Estimates, from a fitted model

Each compound, then its ML-estimated bandgap [eV]
STe | 1.38
Ge0.15Si0.85Te2 | 1.01
LaI0.08Br0.92O | 5.25
BaMg2N2 | 2.32
Te0.49Se0.51 | 0.98
Ge2Cs2Te4Se | 1.10
NaTa3Bi4O12 | 3.41
MgGeSb2 | 0.88
Ca3Y6Sb2Se15 | 1.50
KIn3Te5 | 1.44
MnNa2Se6Sn2 | 1.65
Sr3GeSb1.99As0.01Se8 | 1.08
Mg0.6Cd0.4Te | 2.59
F7InNi2 | 5.01
K2FeSi3Se8 | 2.06
Y2Ni0.92Cu0.08MnO6 | 1.59